Machine-learning estimates for materials that may not exist (not calculations)

## calcium nitride fluoride [Fd-3m], substitutional Ga on the N site (Ga_N)
ML-HSE06 results
remark: further charges may be stable
transition level above valence band (0/-1): 2.09 eV

## Sn2CdMgAs4 [I-4], antisite Mg on the Sn sublattice (Mg_Sn)
ML-r2SCAN+rVV10 with HSE06 band edges results
remark: further charges may be stable
transition level above valence band (0/-1): 0.03 eV